# Surrogate-model predictions (not first-principles results)

We ran ML-r²SCAN on the HfRh3/InGaP2 (110) interface and found that its interface energy per unit area is -0.1 J m⁻².

We ran ML-r²SCAN on Ba2NiC2 [P-3m1, no. 164] and found that its ΔEf is -0.1 eV atom⁻¹.

When an AgInSe2 (101) [I-42d]/Cu2O (111) [Pn-3m] stack is calculated with ML-r2SCAN+rVV10 with HSE06 band edges, the valence band lineup (AgInSe2 measured from Cu2O) is 0.0 eV.

We ran ML-r2SCAN+rVV10 on As (0001)/1L SnS and found that its work of separation without relaxation is 0.3 J m⁻².

When a neutral vacant O site in La2CoGaO6 [Pmma, no. 51] (O-rich) is calculated with ML-r2SCAN+rVV10, the formation enthalpy is 3.8 eV.

We ran ML-r2SCAN on a learned potential's paths on N vacancy diffusion in ordered Sc0.75In0.25N [P4mm, no. 99] (path: the easiest) and found that its activation energy for migration is 1.7 eV.

When amorphous La75Al18Zr7 oxide is calculated with ML-r2SCAN+rVV10 (remark: a learned potential made the glass), the ΔE_form is -3.6 eV atom⁻¹.

When NbAs (103) [I41md] on MgAl2Se4 (0001) [R-3m] is calculated with ML-r2SCAN+rVV10 with HSE06 band edges (remark: this method failed a lab check), the electron barrier height is 1.2 eV.

We ran ML-r2SCAN+rVV10 on K2SnCl6 (110) [Fm-3m] on an YAlO3 (001) [Pnma] substrate (remark: this method failed a lab check) and found that its W_sep is 0.6 J m⁻².

We ran ML-r²SCAN on MgZrTe3 [Cmc21, no. 36] and found that its optical dielectric constant calculated with r2SCAN is 11.

When the Zr (0001)/YAlO3 (100) interface is calculated with ML-r2SCAN+rVV10 (remark: this method failed a lab check), the W_sep is 2.1 J m⁻².

When Sn (100)/1L PdS2 is calculated with ML-r2SCAN+rVV10, the work of separation without relaxation is 0.4 J m⁻².

We ran ML-r2SCAN+U on AlHfMo3O8 [P63mc, no. 186] (remark: without LO-TO splitting) and found that its highest optical phonon frequency at Γ is 786 cm^-1.

When YMoBO6 [P-1, no. 2] is calculated with ML-r²SCAN, the me* is 7 m0.

We ran ML-r²SCAN on KOsO3 [R-3, no. 148] and found that its static dielectric constant ε0 is 12.

We ran ML-r²SCAN on Li2Ba2CdGeAs4 (4 0 -1) [C2/m, no. 12] and found that its E_vac − E_VBM is 3.4 eV.

We ran ML-r2SCAN+rVV10 on Hg and Ba on each other's sites in BaHgPaCl6 [P-31c] (charge: 0) and found that its close anti-site pair energy is 1.3 eV.

We ran ML-HSE06 on Na9CePu2Si6S18 [P21212] and found that its predicted Eg is 2.9 eV.

When interstitial P in Ca15U2Si6P20 [Pnnn, no. 48] is calculated with ML-r2SCAN+rVV10 with HSE06 band edges (remark: further charges may be stable), the acceptor level (0/1−) above Ev is 0.8 eV.

When Si hopping between interstitial positions in Zn2Si [Fm-3m, no. 225] (path: the easiest) is calculated with ML-r2SCAN on a learned potential's paths, the activation energy for migration is 0.5 eV.

When ScSiTaO6 [P42nm, no. 102] is calculated with ML-r²SCAN (remark: without LO-TO splitting), the highest optical phonon frequency at Γ is 875 cm^-1.

When La2P4O13 [C2221] is calculated with ML-r²SCAN, the Tr(κL)/3 of the isotopically pure material at 300 K (BTE, r2SCAN functional) is 1.3 W/mK.

We ran ML-r2SCAN+rVV10 on bilayer CuI(OH) (remark: this method failed a lab check) and found that its work of separation W_sep is 0.35 J m⁻².

When the AlxGa1−xSb (x = 0.875)/In0.8125Ga0.1875As0.5P0.5 interface, (001) orientation, at the in-plane lattice constant of InP is calculated with ML-HSE06+SOC (remark: this method failed a lab check), the conduction band lineup (In0.8125Ga0.1875As0.5P0.5 measured from Al0.875Ga0.125Sb) is -0.8 eV.

We ran ML-r²SCAN on Sm4Mg3Al [R-3m, no. 166] and found that its ΔEf is -0.2 eV atom⁻¹.

When the LaGaO3/Ca0.5Pb0.5Sn0.5Ti0.5O3 interface, (001) orientation, at the in-plane lattice constant of SrTiO3 is calculated with an ML model of a dielectric-dependent hybrid+SOC (remark: this method failed a lab check), the valence band lineup (LaGaO3 measured from Ca0.5Pb0.5Sn0.5Ti0.5O3) is -1.2 eV.

When the dilute limit of P doping in Sb (antimony) [P4132, no. 213] is calculated with ML-r²SCAN, the enthalpy of solution from the pure element is 0.4 eV.

We ran ML-r²SCAN on MnV8Zn8Cr [R3c] and found that its ΔEf is 0.0 eV atom⁻¹.

When NdAl3(BO3)4 [R32] is calculated with ML-r²SCAN, the static dielectric constant ε0 is 10.

When a Te (10-10) [P3121]/SnO (001) [P4/nmm] stack is calculated with ML-r2SCAN+rVV10 with HSE06 band edges, the valence band lineup (Te measured from SnO) is -0.1 eV.

When the (110) surface of V4B5 [I4/mmm] is calculated with an ML model of the study of adsorption in HSE06 (starting from r2SCAN+rVV10's structures), the energy of oxygen adsorption with the Heyd–Scuseria–Ernzerhof (HSE06) functional is -1.6 eV.

We ran ML-RPBE on ScPtGe (0 1 3) [Pnma, no. 62] and found that its RPBE-calculated adsorption energy E_ads for OH is -1.3 eV.